These calculated values have been blurred a little, so none is exact.

In approximate r2SCAN, the vacancy formation energy associated with vanadium migration by the vacancy mechanism in Ir (Fm-3m, fcc, on Ir's site, paired with a vacancy of Ir) is 1.7 eV.
System: diffusion of the Mg_Au-v_Au complex in cubic gold (Au) (Fm-3m, fcc); functional: approximate r2SCAN; vacancy formation energy: 0.76 eV.
In the approximate r2SCAN description of Ag migration by the vacancy mechanism in W (Im-3m, bcc, on W's site, paired with a vacancy of W), the vacancy formation energy is 3.6 eV.
Modelling diffusion of the Ru_W-v_W complex in cubic wolfram (W) (Im-3m, bcc) with approximate r2SCAN, one finds that the vacancy formation energy is about 3.46 eV.
The approximate r2SCAN result for the vacancy formation energy of diffusion of the Ti_Mo-v_Mo complex in cubic molybdenum (Mo) (Im-3m, bcc) is about 3.15 eV.
Using approximate r2SCAN, we find that the vacancy formation energy for diffusion of the Pt_Rh-v_Rh complex in cubic elemental rhodium (Rh) (Fm-3m, fcc) is 2.01 eV.
Estimated vacancy formation energy for diffusion of the Ge_Al-v_Al complex in cubic aluminium (Al) (Fm-3m, fcc) (approximate r2SCAN): about 0.97 eV.
With exchange and correlation described by approximate r2SCAN, the vacancy formation energy for diffusion of the W_Cu-v_Cu complex in cubic copper (Cu) (Fm-3m, fcc) is about 1.00 eV.
Density functional theory with approximate r2SCAN puts the vacancy formation energy for diffusion of the Al_W-v_W complex in cubic wolfram (W) (Im-3m, bcc) at about 3.93 eV.
The vacancy formation energy that approximate r2SCAN assigns to diffusion of the Nb_Ag-v_Ag complex in cubic metallic silver (Ag) (Fm-3m, fcc) is about 1.13 eV.
The vacancy formation energy for diffusion of the Ga_Cu-v_Cu complex in cubic copper (Cu) (Fm-3m, fcc), according to approximate r2SCAN, is about 1.18 eV.
The approximate r2SCAN prediction for the vacancy formation energy of diffusion of the Ta_Ni-v_Ni complex in cubic nickel (Ni) (Fm-3m, fcc) is 1.44 eV.
For diffusion of the Ru_Ir-v_Ir complex in cubic iridium (Ir) (Fm-3m, fcc), approximate r2SCAN gives the vacancy formation energy as about 1.83 eV.
